| Formula | Symmetry | Method | Remark | Result |
|---|---|---|---|---|
| PtBe | P2_13 | ML-DFT (r2SCAN) | - | B0 211 GPa |
| V5Te8 | C2/m | ML-r²SCAN+rVV10 | - | predicted bandgap energy 0.00 eV |
| Hg2Al2Te5 (2L) | - | ML-r²SCAN+rVV10 | this method failed a lab check | W_sep 0.276 J/m^2 |
| As2O5(100) contacted by YRh2(100) | - | ML-r²SCAN+rVV10 with HSE06 band edges | this method failed a lab check | φBn -0.01 eV |
| amorphous iron-tantalum-carbon-nitrogen (63 at.% Fe, 10 at.% Ta, 11 at.% C and 16 at.% N) | - | ML-DFT (r2SCAN) | a learned potential made the glass; the modulus is about 15% above a fully relaxed glass's | Young modulus 162 GPa |
| LiV13O33 | C2/m | ML-DFT (r2SCAN) | - | r2SCAN-calculated ε_inf 5.82 |
| AuAl2/InAlP2(001) | - | ML-DFT (r2SCAN) | - | interfacial energy σ 0.81 J/m^2 |
| Cd4Te3S(010) slab | Pmm2 | ML-RPBE | - | CO adsorption energy using the revised PBE functional of Hammer, Hansen and Nørskov -0.08 eV |